- tetragonal Ca2Ti2O5 [P4/mmm], (001) face: ML-r2SCAN E_vac − EF 2.54 eV
- hexagonal Si9O4N6 [P-62m]: ML-r2SCAN effective mass of electrons 0.84 m_e